1. TlFrP2Se6 in P-1, triclinic: ML-r2SCAN+rVV10 predicted rate of change of the minimum vertical gap with the natural logarithm of volume 1.15 eV
2. Ag2HgSiTe4 in I-42m, tetragonal: ML-r2SCAN+rVV10 predicted rate of change of the minimum vertical gap with the natural logarithm of volume -2.56 eV
3. Cu2BeSiTe4 in I-42m, tetragonal: ML-r2SCAN+rVV10 predicted rate of change of the minimum vertical gap with the natural logarithm of volume -1.57 eV
4. SbP2O7 in P21, monoclinic: ML-DFT (r2SCAN) predicted rate of change of the minimum vertical gap with the natural logarithm of volume -1.92 eV
5. Sm2CuO4 in I4/mmm, tetragonal: ML-DFT (r2SCAN) (remark: 4f levels left out) predicted rate of change of the minimum vertical gap with the natural logarithm of volume -0.79 eV
6. RaLaAgTe3S in Cmm2: ML-r2SCAN+rVV10 predicted rate of change of the minimum vertical gap with the natural logarithm of volume 1.44 eV
7. Ba2Al6Ga2HgSb2P8 in C2/m, monoclinic: ML-r2SCAN+rVV10 predicted rate of change of the minimum vertical gap with the natural logarithm of volume 1.31 eV
8. In2Co7O18 in P-1, triclinic: ML-r2SCAN+U predicted rate of change of the minimum vertical gap with the natural logarithm of volume 1.26 eV
9. KCaF3 fluoroperovskite in Pm-3m, cubic: ML-DFT (r2SCAN) predicted rate of change of the minimum vertical gap with the natural logarithm of volume -4.75 eV
10. ordered CaTe0.8S0.2 in Immm, orthorhombic: ML-r2SCAN+rVV10 predicted rate of change of the minimum vertical gap with the natural logarithm of volume 2.44 eV
11. Bi6CoV3O18 in P1: ML-r2SCAN+U predicted rate of change of the minimum vertical gap with the natural logarithm of volume 1.01 eV
12. Mg3Si2B2Te9 in P21/c: ML-r2SCAN+rVV10 predicted rate of change of the minimum vertical gap with the natural logarithm of volume 1.65 eV
13. Ca2ZnSi2O7 in P-421m, tetragonal: ML-DFT (r2SCAN) predicted rate of change of the minimum vertical gap with the natural logarithm of volume -3.18 eV
14. FrAu(SO4)2 in P-1, triclinic: ML-DFT (r2SCAN) predicted rate of change of the minimum vertical gap with the natural logarithm of volume -0.01 eV
15. At in I4mm: ML-r2SCAN+rVV10 predicted rate of change of the minimum vertical gap with the natural logarithm of volume 0.77 eV
16. Ba4Nd3Ir3O21 in Pmmm, orthorhombic: ML-r2SCAN+U (remark: 4f levels left out) predicted rate of change of the minimum vertical gap with the natural logarithm of volume 0.67 eV